Properties predicted by machine learning for possibly hypothetical materials (not first-principles results).

Q: What does ML-HSE06 give for the (001) surface of Sr2MgSi2O7 (space group P-421m) (from the bulk band edges)?
A: The ionization energy is 4.03 eV.